Estimated by a model fitted to DFT

ML-estimated DFT-HSE06 gives migration of the tantalum interstitial in TiO₂ in #136 (rutile, net charge +5) a migration barrier of 1.43 eV.